Estimates from a network trained on simulations for known or invented materials (not simulated directly).

ML-r²SCAN+rVV10 with HSE06 band edges predicts that the CaO$_{2}$H$_{2}$(0001) [P-3m1]/Cs$_{2}$S(101) [Pnma] interface has an E$_{v}$(film) - E$_{v}$(substrate) of -2.79 eV.
ML-r²SCAN predicts that Gd2Co10Ge6C3 (space group P21/c) has an estimated E$_{gap}$ of 0.00 eV.
ML-r²SCAN gives LuNdF$_{6}$ (space group #26) a formation enthalpy of -3.92 eV per atom.
ML-HSE06 + SOC gives the Zn$_{0.75}$Hg$_{0.25}$Te/Cd$_{0.5625}$Hg$_{0.4375}$Te interface grown on MgTe(001) (remark: this method failed a lab check) an E$_{v}$(first layer) - E$_{v}$(second layer) of -0.02 eV.